Machine-learning estimates, not calculations

zinc-blende GaAs (F-43m), K on Ga's site next to Mo on Ga's site
functional: ML-estimated HSE06
association energy (energy released on pairing) for K_Ga²⁻ + Mo_Ga⁰ ⇌ (K_Ga–Mo_Ga)²⁻: 0.17 eV

α-quartz SiO₂, Cuᵢ-Oᵢ
functional: estimated HSE06
association energy (energy released on pairing) for Cuᵢ⁺ + Oᵢ⁻ ⇌ (Cuᵢ–Oᵢ)⁰: 2.44 eV

polar orthorhombic HfO₂ (Pca2₁, orthorhombic), Ti_Hf-Naᵢ
functional: ML-estimated HSE06
association energy (energy released on pairing) for neutral pair from neutral constituents: 2.61 eV

rhombohedral LaAlO3 (R-3c), Be on Al's site next to Mg on Al's site
functional: ML-HSE06
association energy (energy released on pairing) for Be_Al⁻ + Mg_Al⁻ ⇌ (Be_Al–Mg_Al)²⁻: -0.08 eV

HfZrO₄ (Pc, monoclinic), N_O-Coᵢ, ordered arrangement of the alloy atoms
functional: ML-predicted HSE06
association energy (energy released on pairing) for N_O⁰ + Coᵢ²⁺ ⇌ (N_O–Coᵢ)²⁺: 1.01 eV

CuAu-I ordered InGaAs₂ (P4̄m2, tetragonal), Cl_As-Re_In, ordered arrangement of the alloy atoms
functional: ML-HSE06
association energy (energy released on pairing) for Cl_As⁰ + Re_In⁰ ⇌ (Cl_As–Re_In)⁰: 0.67 eV

c-In₂O₃, S_O-Kᵢ
functional: ML-predicted HSE06
association energy (energy released on pairing) for S_O⁴⁺ + Kᵢ⁺ ⇌ (S_O–Kᵢ)⁵⁺: -1.15 eV

wurtzite GaN, La_Ga-O_N
functional: surrogate HSE06
association energy (energy released on pairing) for neutral pair from neutral constituents: 0.56 eV

monoclinic Ga₂O₃, F_O-Te_O
functional: ML-HSE06
association energy (energy released on pairing) for F_O⁺ + Te_O⁰ ⇌ (F_O–Te_O)⁺: 0.3 eV

β-SiC, Br_Si-Te_C
functional: surrogate HSE06
association energy (energy released on pairing) for Br_Si⁰ + Te_C²⁺ + e⁻ ⇌ (Br_Si–Te_C)⁺: 1.35 eV

β-Si₃N₄ (P6₃/m, hexagonal), C_Si-Sc_Si
functional: ML-predicted HSE06
association energy (energy released on pairing) for p-type limit, E_F = E_v: 1.26 eV

diamond cubic Si (Fd3̄m, cubic), Ga_Si-W_Si
functional: surrogate HSE06
association energy (energy released on pairing) for Ga_Si⁻ + W_Si⁺ ⇌ (Ga_Si–W_Si)⁰: 0.85 eV

zinc-blende SiGe, C_Si-Cu_Si, ordered arrangement of the alloy atoms
functional: ML-HSE06
association energy (energy released on pairing) for E_F = E_v + E_g/2: 0.22 eV

cubic BAs (F-43m), Be on B's site next to Ta on B's site
functional: ML-predicted HSE06
association energy (energy released on pairing) for Be_B⁻ + Ta_B⁺ ⇌ (Be_B–Ta_B)⁰: 0.58 eV

wurtzite BeO, Ca_Be-Re_Be
functional: estimated HSE06
association energy (energy released on pairing) for neutral pair from neutral constituents: 0.36 eV

rutile GeO₂ (P4₂/mnm, tetragonal), Na_Ge-Sn_Ge
functional: ML-HSE06
association energy (energy released on pairing) for neutral pair from neutral constituents: 0.15 eV

InGaZnO4 (P2/m), vacancy of Ga next to interstitial Be, an ordered alloy
functional: ML-HSE06
association energy (energy released on pairing) for neutral pair from neutral constituents: 6.32 eV

A-La₂O₃, As_La-Te_O
functional: surrogate HSE06
association energy (energy released on pairing) for As_La²⁺ + Te_O⁰ ⇌ (As_La–Te_O)²⁺: 1.87 eV

ZnTe (F-43m), S on Te's site next to Sc on Zn's site
functional: ML-predicted HSE06
association energy (energy released on pairing) for S_Te⁰ + Sc_Zn⁻ ⇌ (S_Te–Sc_Zn)⁻: 0.42 eV

diamond (C), Ge_C-Feᵢ
functional: ML-HSE06
association energy (energy released on pairing) for Ge_C⁰ + Feᵢ⁺ ⇌ (Ge_C–Feᵢ)⁺: 0.05 eV

molybdenite (MoS₂) (P6₃/mmc, hexagonal), Mg_Mo-Crᵢ
functional: ML-estimated HSE06
association energy (energy released on pairing) for Mg_Mo²⁻ + Crᵢ⁺ ⇌ (Mg_Mo–Crᵢ)⁻: 2.57 eV

monoclinic ZrO₂ (P2₁/c, monoclinic), B_Zr-Sr_Zr
functional: ML-HSE06
association energy (energy released on pairing) for B_Zr⁰ + Sr_Zr⁰ ⇌ (B_Zr–Sr_Zr)⁰: 1.81 eV

sinoite (Si₂N₂O), Al_Si-Ga_Si
functional: ML-HSE06
association energy (energy released on pairing) for Al_Si⁰ + Ga_Si⁰ ⇌ (Al_Si–Ga_Si)⁰: 0.4 eV

2H-AlN, C_N-P_Al
functional: ML-estimated HSE06
association energy (energy released on pairing) for p-type limit, E_F = E_v: -0.78 eV

alpha-Al₂O₃, Sn_Al-v_O
functional: estimated HSE06
association energy (energy released on pairing) for Sn_Al⁻ + v_O⁻ ⇌ (Sn_Al–v_O)²⁻: 2.45 eV

HfSiO₄ (I4₁/amd, tetragonal), Sr_Si-Y_Si
functional: estimated HSE06
association energy (energy released on pairing) for neutral pair from neutral constituents: 1.03 eV

zinc-blende CdTe, In_Cd-N_Te
functional: surrogate HSE06
association energy (energy released on pairing) for neutral pair from neutral constituents: 1.99 eV

h-BN (P63/mmc), In on B's site next to Si on B's site
functional: ML-predicted HSE06
association energy (energy released on pairing) for In_B⁰ + Si_B⁻ ⇌ (In_B–Si_B)⁻: 1.12 eV

2H-WSe₂ (P6₃/mmc, hexagonal), Si_W-Clᵢ
functional: ML-predicted HSE06
association energy (energy released on pairing) for n-type limit, E_F = E_c: 1.1 eV

zinc-blende GaP (F-43m), I on P's site next to Ti on Ga's site
functional: ML-predicted HSE06
association energy (energy released on pairing) for I_P²⁺ + Ti_Ga⁰ ⇌ (I_P–Ti_Ga)²⁺: 0.41 eV

ZB InP, Re_In-Ta_In
functional: surrogate HSE06
association energy (energy released on pairing) for Re_In⁰ + Ta_In⁰ ⇌ (Re_In–Ta_In)⁰: 0.32 eV

zinc-blende GaSb, B_Ga-Ti_Ga
functional: ML-estimated HSE06
association energy (energy released on pairing) for E_F = E_v + E_g/2: -0.02 eV